Values estimated by a neural network for possibly hypothetical materials.

Q: What does ML-r2SCAN meta-GGA give for the (100) surface of Cr4(SO4)Se (space group P213)?
A: The E$_{vac}$ − E$_{VBM}$ is 5.14 eV.

Q: What does ML-r2SCAN meta-GGA give for the (103) surface of LiIn3As2Se2 (space group P-4m2)?
A: The E$_{vac}$ − E$_{VBM}$ is 5.43 eV.

Q: What does ML-r2SCAN meta-GGA give for a (100)-oriented surface of monoclinic Zn$_2$V$_3$O$_9$ (space group #9)?
A: The E$_{vac}$ − E$_{VBM}$ is 6.01 eV.

Q: What does ML-r2SCAN meta-GGA give for the (010) surface of BaAl4ZnHg2C2O14 (space group P1)?
A: The E$_{vac}$ − E$_{VBM}$ is 6.31 eV.

Task: estimate the ML-r2SCAN meta-GGA result for a (10$\bar{1}$1)-oriented surface of rhombohedral YSc$_3$O$_6$ (space group #146).
Answer: E$_{vac}$ − E$_{VBM}$ 5.74 eV

Task: estimate the ML-r2SCAN meta-GGA result for a (121)-oriented surface of orthorhombic SnSbP (space group #55).
Answer: E$_{vac}$ − E$_{VBM}$ 5.02 eV

Task: estimate the ML-r2SCAN meta-GGA result for a (11$\bar{2}$)-oriented surface of monoclinic Zr$_3$O$_3$P$_2$ (space group #15).
Answer: E$_{vac}$ − E$_{VBM}$ 4.89 eV

Task: estimate the ML-r2SCAN meta-GGA result for a (001)-oriented surface of monoclinic Ac$_2$CdO$_4$ (space group #12).
Answer: E$_{vac}$ − E$_{VBM}$ 5.29 eV

Q: What does ML-r2SCAN meta-GGA give for a (10$\bar{2}$)-oriented surface of monoclinic In(NO$_3$)$_3$ (space group #14)?
A: The E$_{vac}$ − E$_{VBM}$ is 8.18 eV.

Q: What does ML-r2SCAN meta-GGA give for a (001)-oriented surface of monoclinic Si$_3$N$_4$ (space group #11)?
A: The E$_{vac}$ − E$_{VBM}$ is 6.42 eV.

Task: estimate the ML-r²SCAN+rVV10 result for a (1$\bar{1}$0)-oriented surface of triclinic C$_{16}$H$_{10}$N$_2$OS (space group #2).
Answer: E$_{vac}$ − E$_{VBM}$ 5.31 eV

Task: estimate the ML-r²SCAN+rVV10 result for a (010)-oriented surface of monoclinic ZnBe$_4$Se$_5$ (space group #4).
Answer: E$_{vac}$ − E$_{VBM}$ 6.24 eV

Q: What does ML-r²SCAN+rVV10 give for a (101)-oriented surface of tetragonal Cd$_2$GeS$_4$ (space group #121)?
A: The E$_{vac}$ − E$_{VBM}$ is 6.56 eV.

Q: What does ML-r2SCAN meta-GGA give for a (221)-oriented surface of monoclinic Zr$_4$O$_6$(OH)$_4$·H$_2$O (space group #15)?
A: The E$_{vac}$ − E$_{VBM}$ is 6.68 eV.

Q: What does ML-r2SCAN meta-GGA give for a (015)-oriented surface of orthorhombic Fe$_2$SiO$_4$F$_2$ (space group #62)?
A: The E$_{vac}$ − E$_{VBM}$ is 7.51 eV.

Task: estimate the ML-r2SCAN meta-GGA result for a (110)-oriented surface of cubic BaMgAlNbO$_6$ (space group #216).
Answer: E$_{vac}$ − E$_{VBM}$ 6.34 eV

Task: estimate the ML-r2SCAN meta-GGA result for a (110)-oriented surface of monoclinic Th(TiO$_3$)$_2$ (space group #14).
Answer: E$_{vac}$ − E$_{VBM}$ 7.19 eV

Q: What does ML-r2SCAN meta-GGA give for a (102)-oriented surface of tetragonal SrCuSeF (space group #129)?
A: The E$_{vac}$ − E$_{VBM}$ is 3.35 eV.

Task: estimate the ML-r2SCAN meta-GGA result for a (001)-oriented surface of triclinic AgHg$_2$GaSCl$_3$ (space group #2).
Answer: E$_{vac}$ − E$_{VBM}$ 6.33 eV

Task: estimate the ML-r2SCAN meta-GGA result for a (100)-oriented surface of orthorhombic perovskite SrPuO$_3$.
Answer: E$_{vac}$ − E$_{VBM}$ 4.40 eV

Task: estimate the ML-r²SCAN+rVV10 result for a (101)-oriented surface of orthorhombic SrSnSe$_3$ (space group #62).
Answer: E$_{vac}$ − E$_{VBM}$ 5.55 eV

Task: estimate the ML-r2SCAN meta-GGA result for a (11$\bar{2}$0)-oriented surface of rhombohedral HoAlO$_3$ (space group #161) (remark: 4f levels left out).
Answer: E$_{vac}$ − E$_{VBM}$ 6.66 eV

Q: What does ML-r²SCAN+rVV10 give for a (01$\bar{1}$2)-oriented surface of rhombohedral RbScO$_2$ (space group #167)?
A: The E$_{vac}$ − E$_{VBM}$ is 3.41 eV.

Q: What does ML-r²SCAN+rVV10 give for a (110)-oriented surface of tetragonal Cu$_2$ZnHfTe$_4$ (space group #82)?
A: The E$_{vac}$ − E$_{VBM}$ is 5.18 eV.

Task: estimate the ML-r²SCAN+rVV10 result for a (10$\bar{1}$0)-oriented surface of trigonal Li$_2$O (space group #164).
Answer: E$_{vac}$ − E$_{VBM}$ 3.71 eV

Q: What does ML-r2SCAN meta-GGA give for the (011) surface of Li2PtO2 (space group Immm)?
A: The E$_{vac}$ − E$_{VBM}$ is 3.42 eV.

Task: estimate the ML-r²SCAN+rVV10 result for the (111) surface of Sr3Be2P2Se2 (space group Pnnm).
Answer: E$_{vac}$ − E$_{VBM}$ 3.78 eV

Q: What does ML-r²SCAN+rVV10 give for a (100)-oriented surface of monoclinic CuBe$_2$AlS$_4$ (space group #7)?
A: The E$_{vac}$ − E$_{VBM}$ is 5.96 eV.

Q: What does ML-r²SCAN+rVV10 give for the (010) surface of NaAc4AuO8 (space group Cmmm)?
A: The E$_{vac}$ − E$_{VBM}$ is 4.48 eV.

Q: What does ML-r2SCAN meta-GGA give for the (021) surface of KO3 (space group C2)?
A: The E$_{vac}$ − E$_{VBM}$ is 4.81 eV.

Task: estimate the ML-r²SCAN+rVV10 result for the (31-1) surface of Rb3Cd2SbO6 (space group C2/m).
Answer: E$_{vac}$ − E$_{VBM}$ 4.01 eV

Task: estimate the ML-r2SCAN meta-GGA result for a (010)-oriented surface of orthorhombic BaRh$_2$NiO$_5$ (space group #71).
Answer: E$_{vac}$ − E$_{VBM}$ 3.97 eV